A fitted model's guesses for real and hypothetical materials

ML-r2SCAN+rVV10 run on CuRbSe2 (space group #47) finished: ΔE_f = -0.6 eV atom⁻¹
ML-DFT-r2SCAN run on Sc2NiSnC (space group P4/mmm) finished: Drude plasma energy ħΩ_p = 3.6 eV
ML-r2SCAN+rVV10 with HSE06 band edges run on MoC(10-10) (P-6m2) deposited on SrZn2As2(0001) (P-3m1) (remark: this method failed a lab check) finished: electron injection barrier = 0.6 eV
ML-DFT-r2SCAN run on Ca2PdSe4 (space group Pbam), (010) surface finished: specific surface energy = 0.4 J/m2
ML-r2SCAN+rVV10 run on CoSi2(111)/single-layer BiOI junction finished: work per unit area to rigidly separate the interface = 0.3 J/m2
an ML model of a dielectric-dependent hybrid + spin-orbit coupling run on SrHfO3/Ca0.5Pb0.5Hf0.75Ti0.25O3 on NdScO3(001) (remark: this method failed a lab check) finished: conduction band lineup (Ca0.5Pb0.5Hf0.75Ti0.25O3 measured from SrHfO3) = -1.4 eV
ML-DFT-r2SCAN run on AgAlGeSe4 (space group I-4), at 300 K finished: κ_lat without phonon-isotope scattering = 2.1 W/m·K
ML-DFT-r2SCAN run on melt-quenched amorphous Si30Sb15Se55 (remark: a learned potential made the glass) finished: dielectric constant κ (static) = 9
an ML model of a dielectric-dependent hybrid + spin-orbit coupling run on BaGe0.75Zr0.25O3/PbTi0.75Zr0.25O3, coherently strained to (001)-oriented Ba0.5Pb0.5TiO3 (remark: this method failed a lab check) finished: valence band lineup (BaZr0.25Ge0.75O3 measured from PbZr0.25Ti0.75O3) = -1.1 eV
ML-r2SCAN, quasi-harmonic to first order run on MgSc2Y6 (space group #136) finished: r2SCAN-calculated average linear thermal expansivity at T = 300 K = 11 10⁻⁶/K
ML-HSE06 + spin-orbit coupling run on Ge0.75Si0.25/Ge0.5Si0.5, coherently strained to (001)-oriented Si0.96875Sn0.03125 (remark: this method failed a lab check) finished: valence band lineup (Si0.25Ge0.75 measured from Si0.5Ge0.5) = 0.3 eV
ML-r2SCAN, quasi-harmonic to first order run on Sn2Mg2As3P (space group #5) finished: r2SCAN-calculated average linear thermal expansivity at T = 300 K = 5 10⁻⁶/K
ML-DFT-HSE06 run on RuBiAsO6 (space group #163), (0001) facet, from the bulk band edges finished: ionization energy = 4.8 eV
ML-r2SCAN+rVV10 run on melt-quenched amorphous Si0.86Al0.14O0.905N0.683 (remark: a learned potential made the glass) finished: tensile modulus = 153 GPa
ML-r2SCAN+rVV10 run on CsDyMgTe3 (space group Cmcm), (010) surface (remark: 4f levels left out) finished: ionization energy = 3.1 eV
ML-r2SCAN with HSE06's shift run on melt-quenched amorphous As26P7Se67 (remark: a learned potential made the glass; this method failed a lab check) finished: estimated optical band gap E_g from the Tauc plot = 1.6 eV
ML-r2SCAN+rVV10 run on SiGe3PCl6F13 (space group #2) finished: bulk elastic modulus = 12 GPa
ML-DFT-r2SCAN run on ZrSi on an AlN(0001) substrate finished: interfacial energy = 2.3 J/m2
ML-r2SCAN with HSE06 band edges run on IrSn2 on a CdS(0001) substrate (remark: this method failed a lab check) finished: electron injection barrier = 0.2 eV
ML-DFT-r2SCAN run on melt-quenched amorphous Ag32As12Sb20Te36 (remark: a learned potential made the glass) finished: dielectric constant κ (static) = 33
ML-HSE06 + spin-orbit coupling run on InAs/In0.25Al0.75As0.75Sb0.25 on InP(001) (remark: this method failed a lab check) finished: valence band lineup (InAs measured from In0.25Al0.75As0.75Sb0.25) = 0.2 eV
ML-DFT-r2SCAN run on NaLi2SbO4 (space group Pmn21) finished: estimated band gap = 3.6 eV
ML-r2SCAN+rVV10 with HSE06 band edges run on Na3OCl(100) (Pm-3m)/RbLuO2(0001) (R-3m) heterojunction finished: valence band lineup (Na3OCl measured from RbLuO2) = -2.5 eV
ML-optB86b-vdW run on HfSc6Se5S5 (space group P4/m) finished: estimated band gap = 0.0 eV
ML-DFT-r2SCAN run on W3Ge2 (space group C2/m), (11-1) surface finished: electron work function = 4.6 eV
ML-r2SCAN+rVV10 with HSE06 band edges run on CaS(100) (Fm-3m)/Tb2O2Te(101) (I4/mmm) heterojunction (remark: 4f levels left out) finished: valence band lineup (CaS measured from Tb2O2Te) = -1.3 eV
ML-r2SCAN+rVV10 with HSE06 band edges run on Zr(0001)/Nb2O5(100) finished: electron injection barrier = 0.4 eV
ML-DFT-r2SCAN run on In2AgPS2 (space group #119), (001) facet finished: ionization energy = 5.6 eV
ML-DFT-r2SCAN run on Ga2Zn9Sc3N11 (space group #156) finished: bulk elastic modulus = 170 GPa
ML-r2SCAN+rVV10 run on K3OI(110) (Pm-3m) deposited on CdTe(100) (F-43m) (remark: this method failed a lab check) finished: ideal work of separation = 0.7 J/m2
an ML model of a dielectric-dependent hybrid + spin-orbit coupling run on SrHfO3/NaSbO3, coherently strained to (001)-oriented BaSn0.75Ge0.25O3 (remark: this method failed a lab check) finished: conduction band lineup (NaSbO3 measured from SrHfO3) = -3.8 eV
ML-r2SCAN+U, with HSE06's ε∞ run on TiCuYLaO6 (space group #4) finished: total (electronic + ionic) dielectric constant = 34